Output of a DFT surrogate for known or invented materials

* interface of InAlAs (75% In) with AlAsSb (75% Sb), pseudomorphic on GaP(001): ML-HSE06+SOC (remark: this method failed a lab check) valence band offset of In0.75Al0.25As with respect to AlAs0.25Sb0.75 -0.40 eV
* Ag2CaSiTe4 (space group I-4), at 300 K: ML-r2SCAN+rVV10 lattice thermal conductivity κ_l in the absence of isotopic disorder 0.35 W/(m K)
* SnSc2CaO6 (space group R3), V_Sn center, growth conditions most conducive to defect formation: ML-r2SCAN with HSE06 band edges (remark: further charges may be stable) formation energy (E_F = E_g/2) 4.54 eV
* amorphous Si67Al33 oxynitride with 40% N: ML-r2SCAN with HSE06's shift (remark: a learned potential made the glass; this method failed a lab check) predicted Tauc-plot optical bandgap 5.35 eV
* Cd2HgSrSe4 (space group I-42m), Cl_i center: an ML model of the study of a defect (r2SCAN+rVV10, against HSE06's band edges) (remark: further charges may be stable) formation energy of the defect with the Fermi level at mid-gap, under growth conditions that favour it 1.33 eV
* MnF2(100)/CaO(100) stack, fit 2: ML-r2SCAN+rVV10 (remark: this method failed a lab check) ideal work of separation 0.59 J/m^2
* Ti6AgAl5 (space group Immm): ML-r²SCAN Drude plasma energy ħΩ_p 3.08 eV
* Mo2NiP (space group I-42m): ML-r²SCAN B_0 263 GPa
* Nb2BaRb2O7 (space group I4/mmm): ML-r2SCAN+rVV10 effective hole mass 3.6 m_e
* Y2MgBe2Si2O10 (space group P21/c), Li on Mg's site: ML-DD-RSH-CAM (remark: further charges may be stable) (0/-) acceptor level above the valence band 2.39 eV
* InYb4Ge3 (100) (space group Cmc2_1): ML-r²SCAN workfunction 3.77 eV
* amorphous In12Si20Sb28Se40 (at.%): ML-r2SCAN+rVV10 (remark: a learned potential made the glass) ΔE_form -0.19 eV per atom
* ScNi2Zn5 (space group I4/mmm): ML-r²SCAN Drude plasma energy ħΩ_p 4.59 eV
* TaBaRbTe4 (space group Pnma): ML-r2SCAN+rVV10 shear modulus of elasticity 7.8 GPa
* interface of InAsP (18.75% P) with In0.25Al0.75As0.5Sb0.5, pseudomorphic on GaSb(110): ML-HSE06+SOC (remark: this method failed a lab check) conduction band offset of In0.25Al0.75As0.5Sb0.5 with respect to InAs0.8125P0.1875 1.09 eV
* Mo5Y2La3N15 (space group Pnma): ML-r²SCAN shear modulus of elasticity 64 GPa
* Zr2Rb3Br9 (space group P6_3/mmc): ML-HSEsol predicted band gap 1.24 eV
* Al8Fe4Hf (space group I4/mmm): ML-r²SCAN Drude plasma energy ħΩ_p 3.76 eV
* amorphous Hf0.51Si0.49O1.556N0.296: ML-r2SCAN+rVV10 (remark: a learned potential made the glass) ΔE_form -2.98 eV per atom
* CaPd (11-20) (space group P6_3/mmc): ML-r2SCAN+rVV10 specific surface energy 0.95 J/m^2
* amorphous Ga16Se84: ML-r2SCAN+D3 (remark: a learned potential made the glass) energy of formation per atom -0.15 eV per atom
* PuFeYO6 (space group P-31c): ML-r2SCAN+U predicted band gap 1.28 eV
* CuLa6S5 (space group Fddd): ML-HSE predicted band gap 0.00 eV
* Fm-3m PbF2(111) on Pnma NiSi(111), fit 2: ML-r2SCAN+rVV10 (remark: this method failed a lab check) ideal work of separation 1.12 J/m^2